# Machine-learning estimates for materials that may not exist

Q: What does ML-DFT (r2SCAN) give for the cerium hafnium oxide CeHf3O8 (space group P1)?
A: The average phonon frequency ⟨ω⟩ is 341 cm^-1.

Q: What does ML-r2SCAN+U shifted to the HSE06 gap give for YVO4 (yttrium orthovanadate) (space group P2_1/c)?
A: The optical birefringence (λ → ∞) is 0.103.